Formula & Method & Remark & Young's modulus [GPa] \\
\hline
amorphous Sn79Ga12In9 oxide & ML-r2SCAN+rVV10 & a learned potential made the glass & 128 \\
amorphous Sb13Sn9Se78 & ML-r2SCAN+rVV10 & a learned potential made the glass & 16.6 \\
amorphous Fe–Te–Se (27 at.% Fe, 52 at.% Te and 21 at.% Se) & ML-r2SCAN+rVV10 & a learned potential made the glass & 23.9 \\
amorphous TiAlBiOx (Ti:Al:Bi = 49:43:8) & ML-r2SCAN+rVV10 & a learned potential made the glass & 130 \\
amorphous MgBiOx (Mg:Bi = 58:42) & ML-r2SCAN+rVV10 & a learned potential made the glass & 73 \\
amorphous Si58Mo42 oxide & ML-r2SCAN+rVV10 & a learned potential made the glass & 48.0 \\
amorphous phosphorus aluminum hafnium oxide (Al/(P+Al+Hf) = 0.11, Hf/(P+Al+Hf) = 0.1) & ML-r2SCAN+rVV10 & a learned potential made the glass & 60 \\
amorphous Sr–Ge–As (65 at.% Sr, 24 at.% Ge and 11 at.% As) & ML-r2SCAN+rVV10 & a learned potential made the glass & 28.2 \\
amorphous P–C–N (7 at.% P, 11 at.% C and 82 at.% N) & ML-r2SCAN & a learned potential made the glass; the modulus is about 15% above a fully relaxed glass's & 42.2 \\
amorphous TaNbPbOx (Ta:Nb:Pb = 66:19:15) & ML-r2SCAN+rVV10 & a learned potential made the glass & 72 \\
amorphous Hf69B31 oxide & ML-r2SCAN+rVV10 & a learned potential made the glass & 124 \\
amorphous Al70Sc30 oxynitride with 34% N & ML-r2SCAN+rVV10 & a learned potential made the glass & 164 \\